ML-r2SCAN predicts that the (112) surface of monoclinic AgGaS8Te2 (C2/m, no. 12) has a surface energy of 0.14 J/m².
ML-r2SCAN predicts that the (011) surface of orthorhombic N9Sc10TiZr3 (Fmmm, no. 69) has a surface energy of 1.79 J/m².